Estimates for ideal, clean interfaces

Task: estimate the estimated r2SCAN+rVV10 result for hexagonal Re (10-10) on top of tetragonal HfH$_2$ (101).
Answer: ideal work of separation (W$_{sep}$) 3.9 J/m^2

Q: What does estimated r2SCAN+rVV10 give for orthorhombic ScSi (010) on top of trigonal Ag$_2$F (10-10)?
A: The ideal work of separation (W$_{sep}$) is 2.6 J/m^2.

Task: estimate the estimated r2SCAN+rVV10 result for Fm-3m Cs2PtCl6(110) on P4/nmm LaOF(100).
Answer: ideal work of separation (W$_{sep}$) 0.3 J/m^2

Q: What does estimated r2SCAN+rVV10 give for tetragonal Zr$_3$Si (100) on top of cubic TmAu (100)?
A: The ideal work of separation (W$_{sep}$) is 3.2 J/m^2.

Task: estimate the estimated r2SCAN+rVV10 result for monoclinic SrGa$_4$O$_7$ (001) on top of cubic Rb$_2$O (110).
Answer: ideal work of separation (W$_{sep}$) 1 J/m^2

Task: estimate the estimated r2SCAN+rVV10 result for CsCl-type HoHg (100) on top of orthorhombic Cu$_3$Sn (100).
Answer: ideal work of separation (W$_{sep}$) 2.6 J/m^2

Q: What does estimated r2SCAN+rVV10 give for I-43m Li3NbO4(110) on F-43m CdSe(110)?
A: The ideal work of separation (W$_{sep}$) is 0.5 J/m^2.

Task: estimate the estimated r2SCAN+rVV10 result for R-3m Ti5Al2C3(0001) on R-3m CsICl2(01-12) (remark: this method failed a lab check: work of separation).
Answer: ideal work of separation (W$_{sep}$) 3.2 J/m^2